ML-r2SCAN+rVV10 predicts that Ia-3 Y2O3(110) on I4/mmm TiAl3(112) (remark: this method failed a lab check) has a work of separation (WoS) of 1.38 J/m^2.

ML-r²SCAN gives the (110) facet of ScO(NO3) (F-43m) an ionisation energy of 7.55 eV.

an ML model of the study of a defect (r2SCAN+rVV10, against HSE06's band edges) predicts that the Sr interstitial in tetraarsenic trisulfide (Pnma) (remark: further charges may be stable) has an E_form (mid-gap Fermi level, growth conditions favoring the defect) of 2.65 eV.

ML-HSE gives Dy at the Ba position in BaAlSnH (P3m1) (remark: further charges may be stable; 4f levels left out) a (+/0) donor level above the valence band of 1.05 eV.